Learned estimates of DFT results for real and hypothetical materials:

crystal  space group  system  method  remark  result
Sr2YWO6  P21/c, monoclinic  -  ML-hybrid DFT (HSE06)  -  electronic permittivity 4.36
La2Zn3GaSi4  P-4m2, tetragonal  -  ML-DFT (r2SCAN)  -  bulk modulus 85 GPa
Hf2Zn3  I-4m2, tetragonal  (0 0 1) slab  ML-r2SCAN+rVV10  -  surface energy 1.84 J/m²
Mn3B  P2/m  -  ML-DFT (r2SCAN)  -  mean linear thermal expansion at 300 K 12.3 ppm/K
NaGeBO4  I-4  Na vacancy  ML-hybrid DFT (HSE06)  further charges may be stable  transition level above valence band (0/-1) 1.01 eV
amorphous Pb52Fe48 oxide  -  -  ML-r2SCAN+rVV10  a learned potential made the glass  formation energy -1.60 eV/atom
YB12 on ZnO(0001)  -  -  ML-r2SCAN with HSE06 band edges  this method failed a lab check  electron barrier -0.73 eV
C29H35NO6  P1, triclinic  (C_O + O_C) defect complex, charge: 0  ML-r2SCAN+rVV10  -  energy to exchange two nearby atoms 1.87 eV